Machine-learning estimates, not calculations

monoclinic HfO$_2$, Re on the Hf site next to F on the O site (Re$_{Hf}$–F$_{O}$) by ML-predicted HSE06 => complex binding energy (> 0 is attractive) for (F$_{O}$–Re$_{Hf}$)$^{•}$ from F$_{O}^{•}$ + Re$_{Hf}^{×}$ 0.02 eV